# Predictions of a model fitted to DFT for known or invented materials (not first-principles results)

Crystal & Functional & Remark & Result \\
\hline
CdS0.4375Se0.5625/In0.9375Al0.0625As0.5Sb0.5 on GaSb(001) & ML-HSE06 with spin–orbit coupling & this method failed a lab check & Ec(In0.9375Al0.0625As0.5Sb0.5) - Ec(CdS0.4375Se0.5625) 0.04 eV \\
InP/In0.5Al0.5As0.625Sb0.375 heterojunction on InP(001) & ML-HSE06 with spin–orbit coupling & this method failed a lab check & Ec(In0.5Al0.5As0.625Sb0.375) - Ec(InP) 0.40 eV \\
AlxGa1−xAs (x = 0.9375)/GaP heterojunction on InP(001) & ML-HSE06 with spin–orbit coupling & this method failed a lab check & Ec(GaP) - Ec(Al0.9375Ga0.0625As) -0.26 eV \\
In0.375Ga0.625As/MgS0.75Te0.25 on InP(001) & ML-HSE06 with spin–orbit coupling & this method failed a lab check & Ec(MgS0.75Te0.25) - Ec(In0.375Ga0.625As) 1.17 eV \\
GaAs1−xPx (x = 0.5)/InxGa1−xP (x = 0.75) heterojunction on InAs(110) & ML-HSE06 with spin–orbit coupling & this method failed a lab check & Ec(In0.75Ga0.25P) - Ec(GaAs0.5P0.5) 0.13 eV \\
In0.3125Ga0.6875As0.3125Sb0.6875/In0.5625Al0.3125Ga0.125As0.75Sb0.25 heterojunction on InAs(001) & ML-HSE06 with spin–orbit coupling & this method failed a lab check & Ec(In0.5625Al0.3125Ga0.125As0.75Sb0.25) - Ec(In0.3125Ga0.6875As0.3125Sb0.6875) -0.04 eV \\
InN/AlN heterojunction on GaN(0001) & ML-HSE06 with spin–orbit coupling & this method failed a lab check & Ec(AlN) - Ec(InN) 1.72 eV \\
Al0.125Ga0.875As0.375P0.625/In0.25Al0.75As0.75P0.25 on GaAs(001) & ML-HSE06 with spin–orbit coupling & this method failed a lab check & Ec(In0.25Al0.75As0.75P0.25) - Ec(Al0.125Ga0.875As0.375P0.625) -0.04 eV \\
ZnTe/Al0.25Ga0.75As0.375P0.625 heterojunction on In0.9375Al0.0625As(001) & ML-HSE06 with spin–orbit coupling & this method failed a lab check & Ec(Al0.25Ga0.75As0.375P0.625) - Ec(ZnTe) -0.98 eV \\
AlAs0.0625Sb0.9375/Hg0.25Mg0.75Se on InP(001) & ML-HSE06 with spin–orbit coupling & this method failed a lab check & Ec(Hg0.25Mg0.75Se) - Ec(AlAs0.0625Sb0.9375) -0.72 eV \\
Si1−xGex (x = 0.15625)/Ge1−xSnx (x = 0.03125) heterojunction on In0.125Ga0.875As(110) & ML-HSE06 with spin–orbit coupling & this method failed a lab check & Ec(Ge0.96875Sn0.03125) - Ec(Si0.84375Ge0.15625) 0.27 eV \\
CdSe/GaSb heterojunction on GaSb(001) & ML-HSE06 with spin–orbit coupling & this method failed a lab check & Ec(GaSb) - Ec(CdSe) 0.64 eV \\
Si/Si1−xSnx (x = 0.375) heterojunction on Si0.75Ge0.25(001) & ML-HSE06 with spin–orbit coupling & this method failed a lab check & Ec(Si0.625Sn0.375) - Ec(Si) 0.16 eV \\
Si1−xGex (x = 0.8125)/Si1−xGex (x = 0.1875) heterojunction on Si0.25Ge0.75(001) & ML-HSE06 with spin–orbit coupling & this method failed a lab check & Ec(Si0.8125Ge0.1875) - Ec(Si0.1875Ge0.8125) -0.60 eV \\
In0.75Al0.25As0.875Sb0.125/Al0.6875Ga0.3125As0.75Sb0.25 heterojunction on InP(001) & ML-HSE06 with spin–orbit coupling & this method failed a lab check & Ec(Al0.6875Ga0.3125As0.75Sb0.25) - Ec(In0.75Al0.25As0.875Sb0.125) 0.70 eV \\
Cd0.1875Mg0.8125S0.6875Te0.3125/MgS heterojunction on Zn0.625Cd0.375Se(001) & ML-HSE06 with spin–orbit coupling & this method failed a lab check & Ec(MgS) - Ec(Cd0.1875Mg0.8125S0.6875Te0.3125) 0.31 eV \\
AlSb/In0.1875Al0.3125Ga0.5As heterojunction on AlAs0.6875Sb0.3125(001) & ML-HSE06 with spin–orbit coupling & this method failed a lab check & Ec(In0.1875Al0.3125Ga0.5As) - Ec(AlSb) -0.28 eV \\
ZnxCd1−xSe (x = 0.1875)/ZnxCd1−xSe (x = 0.6875) heterojunction on InP(001) & ML-HSE06 with spin–orbit coupling & this method failed a lab check & Ec(Zn0.6875Cd0.3125Se) - Ec(Zn0.1875Cd0.8125Se) 0.37 eV \\
AlSb/In0.125Ga0.875As0.8125Sb0.1875 heterojunction on InAs0.125P0.875(001) & ML-HSE06 with spin–orbit coupling & this method failed a lab check & Ec(In0.125Ga0.875As0.8125Sb0.1875) - Ec(AlSb) -0.72 eV \\
Zn0.25Cd0.75Se/Al0.375Ga0.625Sb on InP(001) & ML-HSE06 with spin–orbit coupling & this method failed a lab check & Ec(Al0.375Ga0.625Sb) - Ec(Zn0.25Cd0.75Se) 0.92 eV \\
In0.3125Al0.6875P/In0.0625Al0.3125Ga0.625P on In0.375Al0.625As(001) & ML-HSE06 with spin–orbit coupling & this method failed a lab check & Ec(In0.0625Al0.3125Ga0.625P) - Ec(In0.3125Al0.6875P) -0.05 eV \\
GaAs0.375Sb0.625/In0.3125Ga0.6875As on InP(001) & ML-HSE06 with spin–orbit coupling & this method failed a lab check & Ec(In0.3125Ga0.6875As) - Ec(GaAs0.375Sb0.625) -0.49 eV \\
InxAl1−xSb (x = 0.125)/Al0.6875Ga0.3125As0.5Sb0.5 heterojunction on GaSb(001) & ML-HSE06 with spin–orbit coupling & this method failed a lab check & Ec(Al0.6875Ga0.3125As0.5Sb0.5) - Ec(In0.125Al0.875Sb) -0.28 eV \\
GaAs1−xSbx (x = 0.25)/InxAl1−xAs (x = 0.125) heterojunction on AlAs0.8125Sb0.1875(001) & ML-HSE06 with spin–orbit coupling & this method failed a lab check & Ec(In0.125Al0.875As) - Ec(GaAs0.75Sb0.25) 0.29 eV \\
In0.125Al0.6875Ga0.1875As/In0.0625Al0.4375Ga0.5As heterojunction on ZnSe(001) & ML-HSE06 with spin–orbit coupling & this method failed a lab check & Ec(In0.0625Al0.4375Ga0.5As) - Ec(In0.125Al0.6875Ga0.1875As) 0.09 eV \\
Zn0.8125Mg0.1875Te/GaAs0.5625Sb0.4375 on GaAs(001) & ML-HSE06 with spin–orbit coupling & this method failed a lab check & Ec(GaAs0.5625Sb0.4375) - Ec(Zn0.8125Mg0.1875Te) -0.38 eV \\
AlSb/In0.1875Al0.25Ga0.5625As0.25Sb0.75 heterojunction on In0.25Al0.75As(001) & ML-HSE06 with spin–orbit coupling & this method failed a lab check & Ec(In0.1875Al0.25Ga0.5625As0.25Sb0.75) - Ec(AlSb) 0.10 eV \\
GaAs1−xPx (x = 0.0625)/Si1−xGex (x = 0.25) heterojunction on Si(001) & ML-HSE06 with spin–orbit coupling & this method failed a lab check & Ec(Si0.75Ge0.25) - Ec(GaAs0.9375P0.0625) -0.31 eV \\
InxGa1−xAs (x = 0.8125)/In0.1875Al0.6875Ga0.125Sb heterojunction on In0.5625Ga0.4375Sb(001) & ML-HSE06 with spin–orbit coupling & this method failed a lab check & Ec(In0.1875Al0.6875Ga0.125Sb) - Ec(In0.8125Ga0.1875As) 1.46 eV \\
InxAl1−xP (x = 0.0625)/GaAs1−xPx (x = 0.4375) heterojunction on GaAs(110) & ML-HSE06 with spin–orbit coupling & this method failed a lab check & Ec(GaAs0.5625P0.4375) - Ec(In0.0625Al0.9375P) 0.29 eV \\
CdTe/HgxCd1−xTe (x = 0.125) heterojunction on Hg0.4375Zn0.5625Te(001) & ML-HSE06 with spin–orbit coupling & this method failed a lab check & Ec(Hg0.125Cd0.875Te) - Ec(CdTe) -0.17 eV \\
In0.75Ga0.25As0.75Sb0.25/Hg0.3125Mg0.6875Se on GaSb(110) & ML-HSE06 with spin–orbit coupling & this method failed a lab check & Ec(Hg0.3125Mg0.6875Se) - Ec(In0.75Ga0.25As0.75Sb0.25) 0.40 eV \\